Learned estimates of DFT results for possibly hypothetical materials (not first-principles results)

formula & symmetry & functional & reflectance at 550 nm [%] \\
\hline
CRhPO & P4/nmm & ML-DFT (r2SCAN) & 36.2 \\